formula  space group  theory  plasmonic quality factor −ε_1/ε_2 at 633 nm
MgZrIr2  P4/mmm  ML-r2SCAN  0.10